Machine-learning estimates, not calculations

When Re(0001) on Pd2Si(11−21) (Fe2P structure) is calculated with ML-estimated r2SCAN+rVV10 (remark: this method has passed no lab check, and failed one on pairs that react), the work of separation is 4.2 J/m².
When the CsCl-type YbIn (100)/cubic Xe (100) interface is calculated with ML-estimated r2SCAN+rVV10 (remark: this method failed a lab check: work of separation), the work of separation is 0.2 J/m².
When Ru (0001) on Sr2TiO4 (001) is calculated with ML-estimated r2SCAN+rVV10 (remark: this method failed a lab check: a work of adhesion's change between two substrates), the work of separation is 1 J/m².
When the hexagonal Ta4AlC3 (0001)/hexagonal BeO (0001)A interface is calculated with ML-estimated r2SCAN+rVV10 (remark: this method failed a lab check: work of separation), the work of separation is 2.9 J/m².
We ran ML-estimated r2SCAN+rVV10 on the hexagonal NdGa2 (10-12)/fcc Al (100) interface and found that its work of separation is 2 J/m².
We ran ML-estimated r2SCAN+rVV10 on I4/mmm TiH2(101) on Pnma SrCaSn(100) (remark: this method failed a lab check: work of separation) and found that its work of separation is 0.8 J/m².
When the orthorhombic Ti6Ge5 (010)/L12 CuAu3 (100) interface is calculated with ML-estimated r2SCAN+rVV10, the work of separation is 3.1 J/m².
When R-3 La4Ti3O12(0001) on Pbam Ca2SnO4(010) is calculated with ML-estimated r2SCAN+rVV10, the work of separation is 1.3 J/m².
When the bcc V (100)/bcc W (100) interface is calculated with ML-estimated r2SCAN+rVV10, the work of separation is 5.8 J/m².
We ran ML-estimated r2SCAN+rVV10 on the A15 Cr3Si (110)/orthorhombic GeSe (100) interface (remark: this method failed a lab check: work of separation) and found that its work of separation is 3.4 J/m².
We ran ML-estimated r2SCAN+rVV10 on the α-B6O (0001)/orthorhombic SiS2 (100) interface and found that its work of separation is 1 J/m².
We ran ML-estimated r2SCAN+rVV10 on Cc Cu2GeS3(010) on Fd-3m Ca2Ta2O7(110) and found that its work of separation is 0.8 J/m².
When the orthorhombic LaRh (010)/L21 Co2FeAl (100) interface is calculated with ML-estimated r2SCAN+rVV10, the work of separation is 3.1 J/m².
When the monoclinic Nb2Se3 (10-1)/fcc Au (110) interface is calculated with ML-estimated r2SCAN+rVV10, the work of separation is 1 J/m².
We ran ML-estimated r2SCAN+rVV10 on the orthorhombic SiS2 (010)/chalcopyrite CaGeN2 (001) interface and found that its work of separation is 0.5 J/m².
When V(110) on ReB2(10−10) (rhenium diboride structure) is calculated with ML-estimated r2SCAN+rVV10 (remark: this method has passed no lab check, and failed one on pairs that react), the work of separation is 6.4 J/m².